Estimated by a model fitted to DFT

Task: estimate the ML-HSE06 result for Cl on N's site next to interstitial Co in wurtzite GaN.
Answer: association energy for Cl_N(+2) + Co_i(+2) → Cl_N–Co_i(+4) -1.94 eV

Task: estimate the surrogate HSE06 result for Ca at a site normally held by Al paired with Zn at a site normally held by Al at nearest-neighbour distance in α-Al2O3 [R-3c].
Answer: complex binding energy, Ca_Al(0) + Zn_Al(0) → Ca_Al–Zn_Al(0) 0.58 eV